| Formula | Space group | Case | Theory | ΔEf [eV] |
|---|---|---|---|---|
| H22C23N5ClO7 | No. 1 | neutral nitrogen vacancy, N-rich conditions | ML-r2SCAN | 0.7 |
| V2W2Os | I4/mmm | neutral V vacancy, V-rich | ML-r2SCAN | 3.4 |
| CrP (chromium phosphide) | No. 62 | neutral chromium vacancy, Cr-rich conditions | ML-r2SCAN | 2.0 |
| La2Cu6Ti7TaO24 | No. 148 | neutral oxygen vacancy, O-rich conditions | ML-r2SCAN | 4.3 |
| Au13Ta3Ru9O36 | P1 | neutral O vacancy, O-rich | ML-r2SCAN | 1.8 |
| La5Re2O12 | No. 12 | neutral oxygen vacancy, O-rich conditions | ML-r2SCAN | 4.7 |
| CuGe | Pnma | neutral Ge vacancy, Ge-rich | ML-r2SCAN | 0.7 |
| CaSr3Zr4O12 | No. 123 | neutral oxygen vacancy, O-rich conditions | ML-r2SCAN | 6.7 |
| C4H5N3 | No. 15 | neutral nitrogen vacancy, N-rich conditions | ML-r2SCAN+rVV10 | 2.1 |
| HfOsSi | No. 62 | neutral osmium vacancy, Os-rich conditions | ML-r2SCAN | 2.2 |
| Th2Ru3Al9 | No. 63 | neutral thorium vacancy, Th-rich conditions | ML-r2SCAN | 3.7 |
| ZnSiP2 (zinc silicon phosphide) | No. 122 | neutral phosphorus vacancy, P-rich conditions | ML-r2SCAN | 3.4 |
| Al3In3Si10Pt5 | No. 25 | neutral indium vacancy, In-rich conditions | ML-r2SCAN | 1.0 |
| Mg(IO3)2 | Pa-3 | neutral O vacancy, O-rich | ML-r2SCAN | 1.9 |
| Cu2ZnSnTe2Se2 | No. 5 | neutral tellurium vacancy, Te-rich conditions | ML-r2SCAN+rVV10 | 1.7 |
| CuGeAsSe | No. 31 | neutral copper vacancy, Cu-rich conditions | ML-r2SCAN | 0.3 |